formula; theory; remark; W_sep (unrelaxed) [J m-2]
crystalline Ta3Hf on amorphous Al2O3; ML-r²SCAN; a learned potential made the glass; 3.49
Fe3Cr deposited on amorphous HfO2; ML-r²SCAN; a learned potential made the glass; 2.58
CoSb deposited on amorphous HfSiO4; ML-r²SCAN; a learned potential made the glass; 0.05
largely disordered La3Ir on amorphous Al2O3 with 2 O/nm² between them; ML-r²SCAN; a learned potential made the glass; 3.52
largely disordered Mg deposited on amorphous Al2O3; ML-r²SCAN; a learned potential made the glass; 1.93
Ti3Re deposited on amorphous SiO2; ML-r²SCAN; a learned potential made the glass; 3.06
crystalline Zr3TiN4 deposited on amorphous HfO2; ML-r²SCAN; a learned potential made the glass; 2.15
GaV on amorphous HfO2 with 2 O/nm² between them; ML-r²SCAN; a learned potential made the glass; 1.93
IrNb deposited on amorphous HfSiO4; ML-r²SCAN; a learned potential made the glass; 2.04
crystalline Ir3Hf deposited on amorphous HfO2, interfacial oxygen 4.5 nm⁻²; ML-r²SCAN; a learned potential made the glass; 3.75
largely disordered Hf3Ba deposited on amorphous ZrO2; ML-r²SCAN; a learned potential made the glass; 4.12
AuRe deposited on amorphous HfO2; ML-r²SCAN; a learned potential made the glass; 0.63